Nb2PdTi (space group P6_3/mmc) / ML-r2SCAN+rVV10 / Young's modulus E 160 GPa
Ti2Co12As7 (space group P-6) / ML-r2SCAN / Young's modulus E 207 GPa
Hf3Rh2B2N3 (space group I4/mmm) / ML-r2SCAN / Young's modulus E 368 GPa
Y10ScAl4ZnCu2 (space group P4/mmm) / ML-r2SCAN / Young's modulus E 91 GPa